Neural-network predictions for possibly hypothetical materials.

When VW [Imma] is calculated with ML-r²SCAN, the Im ε_inter at ħω = 0.5 eV is 58.

We ran ML-r²SCAN on Ca24ScCr3S32 [R-3m] and found that its Im ε_inter at ħω = 0.5 eV is 3.4.

When NiRu3 [P-6m2] is calculated with ML-r²SCAN, the Im ε_inter at ħω = 0.5 eV is 133.

We ran ML-r²SCAN on Pr3SiC [P2/m] and found that its Im ε_inter at ħω = 0.5 eV is 23.

When TbPd2Ge2 [I4/mmm] is calculated with ML-r²SCAN, the Im ε_inter at ħω = 0.5 eV is 40.

We ran ML-r²SCAN on BaAg2Y2 [P4/nmm] and found that its Im ε_inter at ħω = 0.5 eV is 60.

We ran ML-r²SCAN on Sc3Hf3VN8 [R-3m] and found that its Im ε_inter at ħω = 0.5 eV is 13.

When Y2NiCu3Ge4 [P-4m2] is calculated with ML-r²SCAN, the Im ε_inter at ħω = 0.5 eV is 63.

When La3AlC [Cm] is calculated with ML-r²SCAN, the Im ε_inter at ħω = 0.5 eV is 49.

When BaLaPt2Ni2 [P-3m1] is calculated with ML-r²SCAN, the Im ε_inter at ħω = 0.5 eV is 34.

We ran ML-r²SCAN on ThFe2B2 [Cmmm] and found that its Im ε_inter at ħω = 0.5 eV is 47.

When Ca3Pd2Ge3 [Cmcm] is calculated with ML-r²SCAN, the Im ε_inter at ħω = 0.5 eV is 43.

When MgNi2RhB [P4/mmm] is calculated with ML-r²SCAN, the Im ε_inter at ħω = 0.5 eV is 36.

We ran ML-r²SCAN on Gd2Sc2Ge2C [I4/mmm] and found that its Im ε_inter at ħω = 0.5 eV is 18.

We ran ML-r²SCAN on Sr3Zn3Ag3Sn2Au5 [Cmcm] and found that its Im ε_inter at ħω = 0.5 eV is 90.

We ran ML-r²SCAN on V2Ir2Mn [R-3m] and found that its Im ε_inter at ħω = 0.5 eV is 63.

When Ca4MgSc4Cu3Ir8 [Amm2] is calculated with ML-r²SCAN, the Im ε_inter at ħω = 0.5 eV is 72.

When Y2In2Ga [C2/m] is calculated with ML-r²SCAN, the Im ε_inter at ħω = 0.5 eV is 51.

We ran ML-r²SCAN on CaSc2Mg6 [P6/mmm] and found that its Im ε_inter at ħω = 0.5 eV is 78.

We ran ML-r²SCAN on Nb2Co2Ir [P4/mbm] and found that its Im ε_inter at ħω = 0.5 eV is 59.

We ran ML-r²SCAN on ScNiCuSn [F-43m] and found that its Im ε_inter at ħω = 0.5 eV is 10.

We ran ML-r²SCAN on MgCu4Zn2 [P-43m] and found that its Im ε_inter at ħω = 0.5 eV is 87.

We ran ML-r²SCAN on Mn6Sn2CN [P4/mmm] and found that its Im ε_inter at ħω = 0.5 eV is 48.

We ran ML-r²SCAN on ZrMgSn11 [C2/m] and found that its Im ε_inter at ħω = 0.5 eV is 142.